Estimated by a model fitted to DFT

estimated r²SCAN+rVV10 gives B2 YAg(110) grown on pyrite-type PtAs2(100) (remark: this method failed a lab check: work of separation) a work of separation W_sep of 2.6 J m⁻².
estimated r²SCAN+rVV10 gives hexagonal Nb3Se4(10-10) grown on tetragonal HfO2(100) (remark: this method failed a lab check: work of separation) a work of separation W_sep of 1.6 J m⁻².
estimated r²SCAN+rVV10 gives cubic CaTe(100) grown on cubic KCl(100) a work of separation W_sep of 0.5 J m⁻².
estimated r²SCAN+rVV10 gives cubic ScAl3(100) grown on CsCl-type SmRh(110) a work of separation W_sep of 2.9 J m⁻².
estimated r²SCAN+rVV10 predicts that tetragonal HfO2(001) grown on tetragonal Zr3GeO8(101) has a work of separation W_sep of 1.8 J m⁻².
estimated r²SCAN+rVV10 gives P63/mmc Ta4AlC3(0001) on R-3m PtCoO2(0001) a work of separation W_sep of 7.3 J m⁻².
estimated r²SCAN+rVV10 predicts that α-Ti2Se(100) grown on bcc Ta(110) has a work of separation W_sep of 3.8 J m⁻².
estimated r²SCAN+rVV10 predicts that zinc-blende ZnTe(110) grown on cubic MgAl2O4(100) has a work of separation W_sep of 0.9 J m⁻².
estimated r²SCAN+rVV10 predicts that WC-type MoP(10-10) grown on fcc Pt(111) has a work of separation W_sep of 4 J m⁻².
estimated r²SCAN+rVV10 gives hexagonal Mg(0001) grown on tetragonal La2O2Te(103) (remark: this method failed a lab check: work of separation) a work of separation W_sep of 0.7 J m⁻².
estimated r²SCAN+rVV10 predicts that hexagonal Be(10-10) grown on rhombohedral NaInSe2(11-20) (remark: this method failed a lab check: work of separation) has a work of separation W_sep of 1.2 J m⁻².
estimated r²SCAN+rVV10 gives β′-NbRu(110) grown on tetragonal Co2B(101) a work of separation W_sep of 4.9 J m⁻².